Bi2Co4O (space group I4/mmm) by ML-DFT-r2SCAN -> K_0 75 GPa
Cr2GeV (space group P42/mmc) by ML-DFT-r2SCAN -> intrinsic resistivity at 300 K 34 μΩ·cm
Li3O12Sc2V3 (space group C2/c) by ML-DFT-r2SCAN -> electron band mass 4 m_e
a-ZrO2-SiO2-HfO2-Y2O3 (21.8 mol% SiO2, 8.3 mol% HfO2 and 3.6 mol% Y2O3, balance ZrO2) by ML-r2SCAN with HSE06's shift (remark: a learned potential made the glass; this method failed a lab check) -> predicted band gap energy by the Tauc method 5.3 eV
a-As7In16Te77 by ML-r2SCAN+rVV10 (remark: a learned potential made the glass) -> density 5.7 g/cm3
interface of In0.4375Al0.5625As0.25Sb0.75 with MgS0.4375Te0.5625 on ZnSe0.5Te0.5(001) by ML-HSE06+SOC (remark: this method failed a lab check) -> valence band discontinuity ΔE_v (positive if higher in In0.4375Al0.5625As0.25Sb0.75) 1.5 eV
interface of PbTiO3 with KNbO3 on CaHfO3(001) by an ML model of a dielectric-dependent hybrid+SOC (remark: this method failed a lab check) -> valence band discontinuity ΔE_v (positive if higher in PbTiO3) 1.0 eV
amorphous Al2O3/Y2O3-doped SiO2 (12.8 mol% Al2O3 and 3.5 mol% Y2O3) by an ML model of a learned potential -> density 2.4 g/cm3
Co2MnGa(100)/AgSbF6(100) by ML-r2SCAN+rVV10 (remark: this method failed a lab check) -> separation work 1.7 J m-2
AgBr(100)/Sb2S3(100) by ML-r2SCAN+rVV10 (remark: this method failed a lab check) -> separation work 0.4 J m-2
La3Ti/HfO2 stack by ML-DFT-r2SCAN (remark: a learned potential made the glass) -> unrelaxed work of adhesion 3.3 J m-2
Ca2O7Te2 (space group Imma), Ca vacancy diffusion, ion charge: 2, path: the easiest by ML-r2SCAN on a learned potential's paths -> migration barrier E_m 1.5 eV
Ca2VAg4P7O24 (space group Imm2) by ML-DFT-r2SCAN -> electron band mass 25 m_e
a-As43Sb22Se14Te21 by ML-r2SCAN+rVV10 (remark: a learned potential made the glass) -> Young's modulus E 23 GPa
Ca2O6ScW (space group C2/m) by ML-r2SCAN+U -> predicted bandgap 1.4 eV
ZnAlAsTe (space group R3m), (11-20) surface by ML-r2SCAN+rVV10 -> ionization potential 5.5 eV
CuIr2La2 (space group Immm) by ML-DFT-r2SCAN -> E_form -0.6 eV atom⁻¹
Mg6N12NpTh4U (space group C2/m) by ML-DFT-r2SCAN -> E_form -1.4 eV atom⁻¹
Tl2CdBr4 (space group Fmmm) by ML-DFT-r2SCAN -> high-frequency dielectric constant ε_∞ (r2SCAN) 4.3
Bi4In2O(101) surface (space group I4/mmm) by ML-RPBE -> ΔE_N (RPBE) 1.2 eV
Ca2OP2Zn2 (space group C2/m), evaluated at temperature T = 300 K by ML-DFT-r2SCAN -> lattice thermal conductivity without isotope scattering 4 W m-1 K-1
CdLi2SnTe4 (space group I-42m) by ML-r2SCAN+rVV10 -> predicted bandgap 1.1 eV
CuPt5Zn6(100) surface (space group Cmmm) by ML-DFT-r2SCAN -> WF 4.7 eV
O16P4WY3 (space group P1) by ML-DFT-r2SCAN -> predicted bandgap 2.4 eV